# Surrogate-model predictions for materials that may not exist (not calculations)

| formula | symmetry | case | theory | remark | result |
|---|---|---|---|---|---|
| BeRu/amorphous hafnium silicate gate stack | - | - | ML-r2SCAN meta-GGA | a learned potential made the glass; this method failed a lab check | effective work function 4.38 eV |
| tin diselenide monolayer/cobalt disilicide (111) interface | - | - | ML-r2SCAN+rVV10 | - | unrelaxed work of separation 1.18 J/m² |
| tetragonal CrRh₂Pt | P4/mmm | (106) facet | ML-RPBE | - | adsorption energy of H by RPBE -0.47 eV |
| cubic lithium selenide (110)/tin selenide (010) (Cmcm) heterointerface | - | - | ML-r2SCAN+rVV10 with HSE06 band edges | - | valence offset (film less substrate) -1.40 eV |